formula; functional; remark; work of separation W_sep [J/m²]
P63/mmc NiAs(10-10) on Pm-3m YB6(111); ML-r2SCAN+rVV10; this method failed a lab check; 1.2
Zn₂SnO₄(010) (Imma) [spinel (110)] deposited on LiBr(100) (Fm-3m), lattice match 2; ML-r2SCAN+rVV10; this method failed a lab check; 1.0
Tc(0001) (P6₃/mmc) deposited on BiCuS₂(001) (Pnma); ML-r2SCAN+rVV10; this method failed a lab check; 2.3
TiSi₂(001) (Fddd) deposited on YPd₃(100) (Pm-3m); ML-r2SCAN+rVV10; this method failed a lab check; 4.0
PtSi(100) (Pnma) deposited on AlN(10-10) (P6₃mc), lattice match 2; ML-r2SCAN+rVV10; this method failed a lab check; 2.5
ZrSiO₄(100) (I4₁/amd) deposited on AgIn₅Se₈(001) (P-42m); ML-r2SCAN+rVV10; this method failed a lab check; 0.4
SiSe₂(010) (Ibam) deposited on Ga₄GeO₈(001) (C2/m); ML-r2SCAN+rVV10; this method failed a lab check; 0.3
CoO(100) (Fm-3m) deposited on LaSn₃(111) (Pm-3m); ML-r2SCAN+rVV10; this method failed a lab check; 1.2
Y₂SiO₅(11-1) (C2/c) deposited on HfSiO₄(100) (I4₁/amd); ML-r2SCAN+rVV10; this method failed a lab check; 1.5
YH₂(111) (Fm-3m) deposited on NbO₂(101) (I4₁/a), lattice match 2; ML-r2SCAN+rVV10; this method failed a lab check; 1.7
Ti₂AlN(0001) (P6₃/mmc) deposited on Au(100) (Fm-3m), lattice match 4; ML-r2SCAN+rVV10; this method failed a lab check; 4.7
ZrSiSe(001) (P4/nmm) deposited on MgO(11-20) (P6₃mc); ML-r2SCAN+rVV10; this method failed a lab check; 0.4
LaPb₃(110) (Pm-3m) deposited on AlAs(110) (F-43m), lattice match 2; ML-r2SCAN+rVV10; this method failed a lab check; 1.0
MgTe(11-20) (P6₃mc) deposited on KF(100) (Fm-3m); ML-r2SCAN+rVV10; this method failed a lab check; 0.4
Cu₃Au(111) (Pm-3m) deposited on SiC₂N₄(111) (Pn-3m); ML-r2SCAN+rVV10; this method failed a lab check; 1.0
Th₃N₄(0001) (R-3m) deposited on TaAc(01-12) (R-3m); ML-r2SCAN+rVV10; this method failed a lab check; 1.6
LaGa₂(0001) (P6/mmm) deposited on ZrMo₂O₈(20-1) (C2/c); ML-r2SCAN+rVV10; this method failed a lab check; 3.3
CaZn₂As₂(0001) (P-3m1) deposited on ZnS(110) (F-43m); ML-r2SCAN+rVV10; this method failed a lab check; 0.6
Rb₂PtC₂(10-10) (P-3m1) deposited on GeSb₂Te₄(0001) (R-3m); ML-r2SCAN+rVV10; this method failed a lab check; 0.3
Ag₃Sn(100) (Pmmn) deposited on Nb₃Al₂C(100) (P4₁32); ML-r2SCAN+rVV10; this method failed a lab check; 2.5
CaSnO₃(010) (Pnma) deposited on SiC₂N₄(110) (Pn-3m); ML-r2SCAN+rVV10; this method failed a lab check; 0.8
Hf(0001) (P6₃/mmc) deposited on CaTa₄O₁₁(11-20) (P6₃22); ML-r2SCAN+rVV10; this method failed a lab check; 2.6
AlN(10-10) (P6₃mc) deposited on ScAlO₃(100) (Pnma); ML-r2SCAN+rVV10; this method failed a lab check; 2.3
RuB₂(110) (Pmmn) deposited on GdTaO₄(010) (P2/c); ML-r2SCAN+rVV10; this method failed a lab check; 0.9
GeO₂(100) (P4₂/mnm) deposited on LaPd₃(110) (Pm-3m), lattice match 4; ML-r2SCAN+rVV10; this method failed a lab check; 1.6
La₂O₃(0001) (P-3m1) deposited on La₂Sn₂O₇(100) (Fd-3m); ML-r2SCAN+rVV10; this method failed a lab check; 1.6
PtO₂(110) (Pnnm) deposited on ThNiSn(100) (F-43m); ML-r2SCAN+rVV10; this method failed a lab check; 3.9
Li(100) (Im-3m) deposited on ZnO(10-10) (P6₃mc); ML-r2SCAN+rVV10; this method failed a lab check; 2.0
Fm-3m PbSe(111) on I4/mmm Na3PaF8(001); ML-r2SCAN+rVV10; this method failed a lab check; 0.3
I41/amd Sn(110) on Cmcm SrSn(001), fit 3; ML-r2SCAN+rVV10; this method failed a lab check; 1.1
AgCl(110) (Fm-3m) deposited on GaN(10-10) (P6₃mc); ML-r2SCAN+rVV10; this method failed a lab check; 1.3
Pnma Pt3Ge2(100) on Fm-3m CaF2(110); ML-r2SCAN+rVV10; this method failed a lab check; 0.6